Formula & Symmetry & Theory & Electron band mass [mₑ] \\
\hline
Si2O(BO3)2 & Cm & ML-r²SCAN+rVV10 & 0.7 \\